# Neural-network predictions for materials that may not exist

Compound; Symmetry; Case; Functional; Remark; Result
SiSnTe2As; C2/m, #12; -; ML-r²SCAN+rVV10; -; estimated energy band gap 0.00 eV
interface between V3Ba and amorphous ZrO2; -; -; ML-r²SCAN; "a learned potential made the glass; this method failed a lab check"; Φ_m,eff 3.57 eV
Ba2BiSbO6(01-12)/BaHBr(001) heterostructure; -; -; ML-r²SCAN+rVV10 with HSE06 band edges; -; VBO (Ba2BiSbO6 relative to BaHBr) 1.70 eV
MgSb2O6(001) on a Li3Sb(110) substrate, fit 2; -; -; ML-r²SCAN+rVV10; this method failed a lab check; W_sep 2.67 J/m²
NbN(100)–1L α-In2Se3 (octahedral In down) interface; -; -; ML-r²SCAN+rVV10; -; unrelaxed work of separation W_sep 1.88 J/m²
SrNiGe; P63/mmc, #194; -; ML-GGA-PBEsol; -; shear modulus G 27.3 GPa
glassy Te0.38Sb0.36As0.14Si0.12; -; -; an ML model of a learned potential; -; volumetric mass density 5.44 g/cm³
Sc2Hf8O19; P-4m2, #115; -; ML-r²SCAN; -; electron effective mass 1.14 m0
Cu2Sn3O8; P63mc; (11-20) surface; ML-RPBE; -; E_ads(H) from RPBE -1.05 eV
LaAl3Cu4; P4/mmm; -; ML-r²SCAN; -; formation enthalpy -0.29 eV/atom
SrSe(100)/SiC(100) [F-43m] heterostructure, fit 4; -; -; ML-r²SCAN+rVV10 with HSE06 band edges; -; VBO (SrSe relative to SiC) -0.80 eV
amorphous SiO2/HfO2 with an oxide layer of 50% Ag and 50% Lu, at 10.9×10¹⁴ cations/cm²; -; -; ML-r²SCAN; "a learned potential made the glass; this method failed a lab check; the HfO2 is largely crystalline"; threshold-voltage change (ΔV_TH) -0.804 V
Sr2TiReO6; I41md, #109; -; ML-r²SCAN+U; -; formation enthalpy -2.93 eV/atom
glassy P0.43La0.39Ge0.18O2.02; -; -; ML-r²SCAN+rVV10; a learned potential made the glass; volumetric mass density 4.46 g/cm³
Ba0.5Pb0.5Hf0.75Sn0.25O3/LaScO3 on NdScO3(001); -; -; an ML model of a dielectric-dependent hybrid + spin-orbit coupling; this method failed a lab check; CBO (LaScO3 relative to Ba0.5Pb0.5Hf0.75Sn0.25O3) 1.63 eV
Fm-3m Ni(100) on P21/c La2SiO5(10-1); -; -; ML-r²SCAN+rVV10 with HSE06 band edges; this method failed a lab check; Schottky barrier height for electrons 2.61 eV
AlGaN2(0001) with a FeSn overlayer; -; -; ML-r²SCAN; -; interfacial energy per unit area (γ_int) 1.80 J/m²
Bi in Mo at 800 K; -; -; ML-r²SCAN; -; GB segregation free energy -1.61 eV
Gd2MgCdO6; P-1; -; ML-r²SCAN; -; estimated energy band gap 2.65 eV
Co2AlSi2(0001) on a LaYO3(100) substrate; -; -; ML-r²SCAN+rVV10; this method failed a lab check; W_sep 1.71 J/m²
Bi7AlV24O72(2 0 1); C2, #5; -; ML-r²SCAN; -; surface formation energy 0.44 J/m²
Fe35Cu2Ni10Ru7; P4/mmm, #123; -; ML-r²SCAN; -; intraband plasma frequency 3.95 eV
SrLaFe5Cu9O24(1 0 1); Pm, #6; -; ML-r²SCAN; -; surface formation energy 1.06 J/m²
elemental rhodium; -; single sulfur impurity atom; ML-r²SCAN; -; ΔH_sol (elemental solute reference) 1.07 eV